formula	symmetry	case	method	remark	result
Mg5ZnO6	C2/m	Li on Zn's site, in the growth that favours it most	ML-r²SCAN with HSE06 band edges	further charges may be stable	formation energy (E_F = E_g/2) -0.90 eV
intermetallic K₄Mg₂GaAl	Cmm2	-	ML-r²SCAN	-	electron-phonon resistivity at 300 K 36.2 μΩ cm
intermetallic CrIr₃ (110) surface	I4/mmm	-	ML-r²SCAN	-	E_surf 3.09 J m-2
ScPd₃/diamond(100) contact	-	-	ML-r²SCAN with HSE06 band edges	this method failed a lab check	n-type Schottky barrier height 4.30 eV
Rh₂HgH₂Br₂ (0001) surface	R-3m	-	ML-r²SCAN+rVV10	-	E_surf 0.14 J m-2
Si₀.₈₄₃₇₅Ge₀.₁₅₆₂₅/Si₀.₆₈₇₅Ge₀.₃₁₂₅ interface, pseudomorphic on Si(110)	-	-	ML-HSE06 with spin–orbit coupling	this method failed a lab check	hole barrier from the first layer into the second layer -0.17 eV
amorphous sodium barium boron oxide (Ba/(Na+Ba+B) = 0.32, B/(Na+Ba+B) = 0.2)	-	-	ML-r²SCAN+rVV10	a learned potential made the glass	formation energy -2.47 eV per atom
C₆H₈O₂ (20-1) surface	C2/m	-	ML-r²SCAN+rVV10	-	valence band maximum below the vacuum level 5.98 eV
single-layer MoSSe (S side down) on a TiTe₂ electrode	-	-	ML-r²SCAN+rVV10	-	unrelaxed work of adhesion 0.28 J m-2
Mg12Ag6Ir14Br7	C2/c	-	ML-r²SCAN	-	α_V/3 at room temperature 14.2 ×10⁻⁶ K⁻¹
Co₈Mn₄GeSi₃	R-3m	neutral Si vacancy defect, Si-rich limit	ML-r²SCAN	-	E_form 3.39 eV
Fm-3m Ag(100)/Fm-3m CeO₂(111) interface	-	-	ML-r²SCAN+rVV10 with HSE06 band edges	this method failed a lab check	n-type Schottky barrier height 0.71 eV
Zr₂SiGeTeSe	P4mm	-	ML-r²SCAN	without LO-TO splitting	highest Γ-point phonon frequency 301 cm-1
intermetallic CuAuBi (0001) surface	P-3m1	-	ML-BEEF-vdW, on RPBE's structures	-	energy of adsorption E_ad of hydrogen at the BEEF-vdW level 0.51 eV
Tc₃W on top of amorphous Al₂O₃, with 7 O/nm² at the interface	-	-	ML-r²SCAN	a learned potential made the glass; this method failed a lab check	Φ_m,eff 5.18 eV
amorphous silicon aluminum yttrium oxide (Al/(Si+Al+Y) = 0.38, Y/(Si+Al+Y) = 0.19)	-	-	ML-HSE	a learned potential made the glass	estimated E_g (with band tails) 5.68 eV